Machine-learning estimates, not calculations

ML-HSE06 gives the P_Hf-Ti_Hf complex in monoclinic HfO2 (P21/c) a binding energy of the -2 complex of 0.1 eV.